Machine-learning estimates for known or invented materials (not simulated directly):

| Compound | Method | Remark | Static dielectric constant |
|---|---|---|---|
| amorphous Zn43Si28Ge20S9 oxide | ML-r2SCAN | a learned potential made the glass | 7.7 |
| a-Al–Si–O–N (30.3 at.% Al, 11.8 at.% Si, 35.3 at.% O and 22.6 at.% N) | ML-r2SCAN | a learned potential made the glass | 8.7 |
| a-GeAsTeSe (atomic ratio Ge:As:Te:Se = 15:21:25:39) | ML-r2SCAN | a learned potential made the glass | 13.3 |
| a-Hf–Al–Zr–La–O–N (20.8 at.% Hf, 7.3 at.% Al, 6.1 at.% Zr, 4.2 at.% La, 42.5 at.% O and 19.1 at.% N) | ML-r2SCAN | a learned potential made the glass | 21.6 |
| a-Hf–Ti–Zr–Si–O (17.3 at.% Hf, 12 at.% Ti, 2 at.% Zr, 2 at.% Si and 66.7 at.% O) | ML-r2SCAN | a learned potential made the glass | 20.9 |
| a-Al–Ba–Zr–O (34.5 at.% Al, 4.5 at.% Ba, 1.6 at.% Zr and 59.4 at.% O) | ML-r2SCAN | a learned potential made the glass | 9.5 |
| a-SiTeSe (atomic ratio Si:Te:Se = 10:15:75) | ML-r2SCAN | a learned potential made the glass | 10.9 |
| a-MgTeS (atomic ratio Mg:Te:S = 45:36:19) | ML-r2SCAN | a learned potential made the glass | 13.1 |
| a-GeSbTeS (atomic ratio Ge:Sb:Te:S = 27:4:57:12) | ML-r2SCAN | a learned potential made the glass | 24.3 |
| a-Sn–Lu–Hf–Ga–O (23.5 at.% Sn, 6.2 at.% Lu, 3.5 at.% Hf, 1.4 at.% Ga and 65.4 at.% O) | ML-r2SCAN | a learned potential made the glass | 15.0 |
| a-LuAsPS (atomic ratio Lu:As:P:S = 41:17:35:7) | ML-r2SCAN | a learned potential made the glass | 17.0 |
| a-Sn–Si–Ga–O (26.7 at.% Sn, 4.4 at.% Si, 2.7 at.% Ga and 66.2 at.% O) | ML-r2SCAN | a learned potential made the glass | 13.1 |
| a-Zn–Sr–Al–O–N (18.2 at.% Zn, 17.7 at.% Sr, 16.1 at.% Al, 24 at.% O and 24 at.% N) | ML-r2SCAN | a learned potential made the glass | 13.3 |
| a-Ga–Zn–O (29.4 at.% Ga, 13.2 at.% Zn and 57.4 at.% O) | ML-r2SCAN | a learned potential made the glass | 11.6 |
| a-Al–La–Hf–O–N (16.1 at.% Al, 16.1 at.% La, 11.3 at.% Hf, 28.3 at.% O and 28.3 at.% N) | ML-r2SCAN | a learned potential made the glass | 20.3 |
| amorphous B64Lu30Se6 oxide | ML-r2SCAN | a learned potential made the glass | 7.5 |
| a-Sn–In–Zn–Ga–O (15.4 at.% Sn, 12.7 at.% In, 7.3 at.% Zn, 3.1 at.% Ga and 61.6 at.% O) | ML-r2SCAN | a learned potential made the glass | 15.1 |
| a-Pb–Zr–K–W–O (14 at.% Pb, 11.9 at.% Zr, 9.9 at.% K, 5.3 at.% W and 58.8 at.% O) | ML-r2SCAN | a learned potential made the glass | 16.5 |
| a-K–Mg–P–O (23.8 at.% K, 22.2 at.% Mg, 5.7 at.% P and 48.3 at.% O) | ML-r2SCAN | a learned potential made the glass | 8.6 |
| amorphous B55Al23Ni22 oxynitride with 10% N | ML-r2SCAN | a learned potential made the glass | 6.16 |
| a-Hf–Zr–O–N (36.56 at.% Hf, 0.75 at.% Zr, 38.87 at.% O and 23.82 at.% N) | ML-r2SCAN | a learned potential made the glass | 24.0 |
| a-Zn–Hf–Si–O (36.99 at.% Zn, 8.22 at.% Hf, 0.46 at.% Si and 54.34 at.% O) | ML-r2SCAN | a learned potential made the glass | 14.3 |
| a-Sn–Ga–In–O (23.6 at.% Sn, 9.2 at.% Ga, 2.5 at.% In and 64.7 at.% O) | ML-r2SCAN | a learned potential made the glass | 14.1 |
| a-Zn–Al–In–O (33.1 at.% Zn, 7.9 at.% Al, 5.6 at.% In and 53.4 at.% O) | ML-r2SCAN | a learned potential made the glass | 12.0 |